Estimates for ideal, clean interfaces

{"formula": "film of Cmcm VB(010) on Pm-3m ScPt3(110)", "xc": "ML-predicted r²SCAN+rVV10", "work of interfacial separation [J/m2]": 5.49}
{"formula": "film of Cmcm TaB(010) on P63/mmc Be(0001)", "xc": "ML-predicted r²SCAN+rVV10", "work of interfacial separation [J/m2]": 4.3}
{"formula": "film of Pm-3m NdHg(111) on C2/c CaGa4O7(100)", "xc": "ML-predicted r²SCAN+rVV10", "remark": "this method failed a lab check: work of separation", "work of interfacial separation [J/m2]": 2.66}
{"formula": "P-6m2 TaN(10-10) on Fm-3m LiBr(100)", "xc": "ML-predicted r²SCAN+rVV10", "remark": "this method failed a lab check: work of separation", "work of interfacial separation [J/m2]": 0.23}
{"formula": "film of Pm-3m LuMg(110) on R-3m Sb2Te3(0001)", "xc": "ML-predicted r²SCAN+rVV10", "remark": "this method failed a lab check: work of separation", "work of interfacial separation [J/m2]": 1.8}
{"formula": "film of I-42d AgGaS2(101) on I4/mmm Ba3In2O6(001)", "xc": "ML-predicted r²SCAN+rVV10", "work of interfacial separation [J/m2]": 0.78}
{"formula": "film of P-3m1 CaZn2P2(0001) on Pm-3m BaSnO3(100)", "xc": "ML-predicted r²SCAN+rVV10", "work of interfacial separation [J/m2]": 1}
{"formula": "film of Pm-3m HoRh(110) on Fm-3m Rb2O(110)", "xc": "ML-predicted r²SCAN+rVV10", "remark": "this method failed a lab check: work of separation", "work of interfacial separation [J/m2]": 1.46}
{"formula": "P-6m2 TaN(10-10) on P-3m1 BaMg2Sb2(0001)", "xc": "ML-predicted r²SCAN+rVV10", "remark": "this method failed a lab check: work of separation", "work of interfacial separation [J/m2]": 0.79}
{"formula": "film of Pm-3m TbMg(100) on Pm-3m HfIr3(100)", "xc": "ML-predicted r²SCAN+rVV10", "work of interfacial separation [J/m2]": 4.94}
{"formula": "film of I-4 Ni3P(100) on Fm-3m Cu(111)", "xc": "ML-predicted r²SCAN+rVV10", "work of interfacial separation [J/m2]": 3.14}
{"formula": "film of R-3m PdCoO2(0001) on Pmmn Cu3Al(001)", "xc": "ML-predicted r²SCAN+rVV10", "work of interfacial separation [J/m2]": 4.72}
{"formula": "film of Im-3m Fe(100) on Pbcn V2C(110)", "xc": "ML-predicted r²SCAN+rVV10", "work of interfacial separation [J/m2]": 4.94}
{"formula": "film of Fm-3m Fe3Al(111) on Fd-3m LuIr2(111)", "xc": "ML-predicted r²SCAN+rVV10", "work of interfacial separation [J/m2]": 4.29}
{"formula": "film of Fm-3m Pd(100) on I4/mcm Ta2Ni(101)", "xc": "ML-predicted r²SCAN+rVV10", "work of interfacial separation [J/m2]": 5.22}
{"formula": "I4/mmm Pa(110) on Fdd2 Sr3P4(110)", "xc": "ML-predicted r²SCAN+rVV10", "remark": "this method failed a lab check: work of separation", "work of interfacial separation [J/m2]": 2.09}
{"formula": "film of I4/mmm Gd2BiO2(101) on Pnma CaH2(001)", "xc": "ML-predicted r²SCAN+rVV10", "remark": "this method failed a lab check: work of separation", "work of interfacial separation [J/m2]": 0.84}
{"formula": "Na(110)/Si-ended Ti3SiC2(0001) (312 MAX type)", "xc": "ML-predicted r²SCAN+rVV10", "remark": "this method has passed no lab check, and failed one on pairs that react", "work of separation (WoS) [J/m2]": 1.37}
{"formula": "film of Pmc21 AlGaN2(010) [wurtzite (10-10)] on I41/amd GdVO4(110)", "xc": "ML-predicted r²SCAN+rVV10", "work of interfacial separation [J/m2]": 1.01}
{"formula": "film of P42/mnm IrO2(101) on Im-3m W(100)", "xc": "ML-predicted r²SCAN+rVV10", "work of interfacial separation [J/m2]": 5.34}
{"formula": "film of Fm-3m YP(100) on I4/mmm PbF4(001)", "xc": "ML-predicted r²SCAN+rVV10", "remark": "this method failed a lab check: work of separation", "work of interfacial separation [J/m2]": 3.03}
{"formula": "film of Pbca ZnAs(100) on R-3m KLaO2(10-14)", "xc": "ML-predicted r²SCAN+rVV10", "work of interfacial separation [J/m2]": 0.55}
{"formula": "film of Fd-3m La2Hf2O7(110) on Pbcn MgTe2O5(001)", "xc": "ML-predicted r²SCAN+rVV10", "work of interfacial separation [J/m2]": 0.8}
{"formula": "film of Pm-3m TiRu(110) on P63/mmc GaS(0001)", "xc": "ML-predicted r²SCAN+rVV10", "remark": "this method failed a lab check: work of separation", "work of interfacial separation [J/m2]": 1.29}